Surrogate-model predictions

| Formula | Symmetry | Case | Functional | Result |
|---|---|---|---|---|
| monoclinic HfO2 | P21/c | Sc on Hf's site next to interstitial K | surrogate hybrid DFT (HSE06) | pair binding energy for (Sc_Hf-K_i)[1+] from Sc_Hf[0] + K_i[1+] (positive means attraction) 0.36 eV |
| hexagonal GaN | - | fluorine–strontium defect pair (F_N–Sr_Ga) | estimated hybrid DFT (HSE06) | pair binding energy for neutral pair from neutral constituents (positive means attraction) 3.52 eV |
| 2H-MoS2 | - | iron–sulfur defect pair (Fe_Mo–S_i) | ML-estimated hybrid DFT (HSE06) | pair binding energy for (Fe_Mo-S_i)[1+] from Fe_Mo[0] + S_i[1+] (positive means attraction) 0.43 eV |
| monoclinic O2Zr | - | fluorine–nitrogen defect pair (F_i–N_i) | ML-hybrid DFT (HSE06) | pair binding energy for Fermi level at the host's own trapped hole's level (positive means attraction) 0.57 eV |
| sapphire (Al2O3) | - | vacancy–manganese defect pair (V_O–Mn_i) | surrogate hybrid DFT (HSE06) | pair binding energy for (V_O-Mn_i)[0] from V_O[0] + Mn_i[0] (positive means attraction) 1.52 eV |
| β-Ga2O3 | C2/m | silicon–zirconium defect pair (Si_O–Zr_Ga) | ML-predicted hybrid DFT (HSE06) | pair binding energy for (Si_O-Zr_Ga)[5+] from Si_O[4+] + Zr_Ga[1+] (positive means attraction) -1.5 eV |
| cubic GaP | - | substitutional carbon on the phosphorus site adjacent to vanadium at an interstitial site | ML-estimated hybrid DFT (HSE06) | pair binding energy for (C_P-vanadium_i)[1+] from C_P[1−] + vanadium_i[2+] (positive means attraction) 1.15 eV |
| alpha-quartz O2Si | - | vacancy–chromium defect pair (V_O–Cr_i) | ML-hybrid DFT (HSE06) | pair binding energy for (V_O-Cr_i)[2+] from V_O[0] + Cr_i[2+] (positive means attraction) 1.22 eV |
| c-In2O3 | - | phosphorus–selenium defect pair (P_In–Se_O) | estimated hybrid DFT (HSE06) | pair binding energy for (P_In-Se_O)[2+] from P_In[2+] + Se_O[0] (positive means attraction) 0.83 eV |
| diamond cubic Si | - | gold–platinum defect pair (Au_Si–Pt_Si) | estimated hybrid DFT (HSE06) | pair binding energy for (Au_Si-Pt_Si)[2−] from Au_Si[1−] + Pt_Si[1−] (positive means attraction) 1.39 eV |
| 3C-CSi | - | phosphorus–nickel defect pair (P_Si–Ni_i) | surrogate hybrid DFT (HSE06) | pair binding energy for p-type limit, EF = Ev (positive means attraction) -0.73 eV |
| zinc-blende GaSb | F-43m | N on Sb's site next to interstitial N | ML-hybrid DFT (HSE06) | pair binding energy for n-type limit, EF = Ec (positive means attraction) 1 eV |
| HfO4Zr | Pc | beryllium–zinc defect pair (Be_Hf–Zn_Zr), ordered arrangement of the alloy atoms | ML-estimated hybrid DFT (HSE06) | pair binding energy for (Be_Hf-Zn_Zr)[0] from Be_Hf[0] + Zn_Zr[0] (positive means attraction) 1.63 eV |
| zinc blende SeZn | - | silicon–tantalum defect pair (Si_Zn–Ta_Zn) | ML-estimated hybrid DFT (HSE06) | pair binding energy for (Si_Zn-Ta_Zn)[2+] from Si_Zn[2+] + Ta_Zn[0] (positive means attraction) 0.19 eV |
| hexagonal La2O3 | P-3m1 | Hf on La's site next to interstitial vanadium (V, which isn't a vacancy) | estimated hybrid DFT (HSE06) | pair binding energy for (Hf_La-vanadium_i)[1+] from Hf_La[1+] + vanadium_i[0] (positive means attraction) 0.55 eV |
| c-BN | - | Zn on B's site next to a vacancy of B | ML-hybrid DFT (HSE06) | pair binding energy for (Zn_B-V_B)[1−] from Zn_B[1−] + V_B[0] (positive means attraction) 0.8 eV |
| β-Si3N4 | P63/m | Ge on Si's site next to Te on N's site | ML-hybrid DFT (HSE06) | pair binding energy for (Ge_Si-Te_N)[1−] from Ge_Si[0] + Te_N[1−] (positive means attraction) 2.21 eV |
| sinoite (N2OSi2) | - | gallium–yttrium defect pair (Ga_O–Y_Si) | surrogate hybrid DFT (HSE06) | pair binding energy for n-type limit, EF = Ec (positive means attraction) -1.64 eV |
| wurtzite AlN | P63mc | sodium–vacancy defect pair (Na_Al–V_Al) | ML-hybrid DFT (HSE06) | pair binding energy for (Na_Al-V_Al)[3−] from Na_Al[2−] + V_Al[1−] (positive means attraction) -0.45 eV |
| zinc blende AsGa | - | potassium–sulfur defect pair (K_Ga–S_As) | ML-estimated hybrid DFT (HSE06) | pair binding energy for neutral pair from neutral constituents (positive means attraction) 2.03 eV |
| GaInO4Zn | P2/m | titanium–vacancy defect pair (Ti_Ga–V_Ga), ordered arrangement of the alloy atoms | ML-hybrid DFT (HSE06) | pair binding energy for (Ti_Ga-V_Ga)[1−] from Ti_Ga[1+] + V_Ga[2−] (positive means attraction) 1.26 eV |
| rutile O2Sn | - | arsenic–antimony defect pair (As_Sn–Sb_Sn) | ML-hybrid DFT (HSE06) | pair binding energy for (As_Sn-Sb_Sn)[0] from As_Sn[1−] + Sb_Sn[1+] (positive means attraction) 0.53 eV |